Throughout this document, values are a machine-learned model's estimates of what the named functional would produce, not calculations or measurements. Some random noise has been added.

Modelling a layer of Pt(111) on a substrate of antifluorite-type Li2O(111) with 1.3e15 atoms/cm² of B sandwiched between them (remark: not checked against measurements) with estimated r2SCAN, one finds that the separation energy per unit area (after relaxation, impurity kept on the side that minimizes the energy) is about 1.2 J/m2.
Estimated r2SCAN predicts the work of separation (relaxed, with the impurity staying on whichever surface gives the lower energy) for the Sn(100)/BaO(001) (rock salt structure) interface with 13.1 Mn atoms per square nanometre (remark: not checked against measurements) to be 1.3 J/m².
This section concerns Hf(0001) on ZrO2(210) (polar orthorhombic hafnia structure) with C impurities at 5.2e14 cm⁻² between them (remark: this method failed a lab check: a work of adhesion's change between two substrates), whose relaxed film-substrate work of separation in estimated r2SCAN+rVV10 is 1.61 J/m².
The estimated r2SCAN value of the relaxed separation energy per unit area for a layer of Al(001) on a substrate of TaSi2(0001) (C40 structure) with 7.1e14 atoms/cm² of S sandwiched between them (remark: not checked against measurements) is about 0.88 J/m2.
The relaxed film-substrate work of separation that estimated r2SCAN+rVV10 assigns to the Au(001)-on-W2B(101) (CuAl2 structure) interface carrying Si at an areal density of 4.3 nm^-2 (remark: this method has passed no lab check, and failed one on pairs that react) is 2.4 J/m2.
Density functional theory with estimated r2SCAN puts the relaxed interfacial work of separation for the Ag(111)/CoSi2(111) (fluorite structure) interface after the addition of 9.4 Mg atoms per square nanometre (remark: not checked against measurements) at 2.1 J/m2.
Evaluating the relaxed separation energy per unit area for Pt(001) on O-ended delafossite-type PdCoO2(0001) with 1.1e15 F atoms per square centimetre between them (remark: not checked against measurements) with estimated r2SCAN gives about 0.05 J/m².
The estimated r2SCAN+rVV10 data give the relaxed work of adhesion for the Ag(001)/tugarinovite-type WO2(111) stack with an amount of Si equivalent to 0.85 ML between the layers (remark: this method has passed no lab check, and failed one on pairs that react) as 1.78 J/m².
In estimated r2SCAN, the relaxed work of separation (impurity left on the energetically preferred surface) associated with the interface between In(101) and MoC(10-11) (tungsten carbide structure) containing 1.8 atoms of B per square nanometre (remark: not checked against measurements) is about 1.7 J/m².
The value we adopt for the estimated r2SCAN+rVV10 work of separation (relaxed separated slabs minus the joined interface, per unit area, with the impurity on its preferred side) of an overlayer of TiN(001) on rock salt-type NaCl(001) with an amount of S equivalent to 0.39 ML at the buried interface (remark: this method failed a lab check: a work of adhesion's change between two substrates) is 0.24 J/m2.
Using estimated r2SCAN, we find that the interfacial work of separation (both surfaces relaxed, impurity retained by the one that binds it more strongly) for a film of Cr(110) on MnP-type NiGe(210) with Si at a coverage of 0.50 ML at the interface (remark: not checked against measurements) is 2.39 J/m².
